# Machine-learning estimates (not calculations)

Formula	Theory	Remark	CBO (second layer − the first layer) [eV]
β-Al₀.₂₅Ga₁.₇₅O₃–β-Al₁.₂₅In₀.₂₅Ga₀.₅O₃ heterointerface on β-In₀.₅Ga₁.₅O₃(010)	an ML model of a dielectric-dependent hybrid + spin-orbit coupling	this method failed a lab check	0.52